Output of a DFT surrogate for known or invented materials.

BL ZnAl$_{2}$Se$_{4}$ by ML-r2SCAN+rVV10 (remark: this method failed a lab check) → work of separation W$_{sep}$ 0.323 J m-2
In$_{12}$Ga$_{8}$Sb$_{5}$P$_{9}$N$_{6}$ (No. 38) by ML-r²SCAN → compression modulus 76 GPa
GaAs–AlAs$_{1-x}$Sb$_{x}$ (x = 0.4375) heterointerface, (001) orientation, at the in-plane lattice constant of In$_{0.6875}$Al$_{0.3125}$P by ML-HSE06 + SOC (remark: this method failed a lab check) → conduction band offset ΔE$_{c}$ (positive if lower in GaAs) 0.35 eV
a-Si$_{0.9}$La$_{0.1}$O$_{1.95}$/single-layer WS$_{2}$ insulator-semiconductor interface by ML-r2SCAN with hybrid band edges (remark: a learned potential made the glass; this method failed a lab check) → conduction band discontinuity (Si$_{0.9}$La$_{0.1}$O$_{1.95}$ relative to WS$_{2}$) 2.67 eV
amorphous Ge28Sb28As10Se34 by ML-r²SCAN (remark: a learned potential made the glass) → ε$_{s}$ 24.6
AcLaIn (No. 62) by ML-r²SCAN → G 16.5 GPa
Ir/ZnTe (001) by ML-r²SCAN → interfacial energy σ 1.52 J m-2
KBi2F7 (Cmmm) by ML-HSE → predicted band gap 5.02 eV
amorphous Fe45W34Si12Ca9 oxide by ML-r2SCAN+rVV10 (remark: a learned potential made the glass) → gravimetric density 5.03 g/cm³
Th2Ga2Sn2Se5 (P4mm) by ML-PBEsol + SOC → electron-phonon resistivity at 300 K 40.4 micro-ohm cm
MgIn$_{2}$SnAs$_{4}$ (No. 121), platinum at an interstitial site (Pt$_\text{i}$) by an ML model of the study of a defect (r2SCAN+rVV10, against HSE06's band edges) (remark: further charges may be stable) → E$_{f}$(defect) at E$_{F}$ = (E$_{V}$ + E$_{C}$)/2 for the most favorable chemical potentials 2.45 eV
TaWONCl$_{4}$ (No. 1) by ML-G0W0 with spin-orbit coupling → predicted band gap 2.10 eV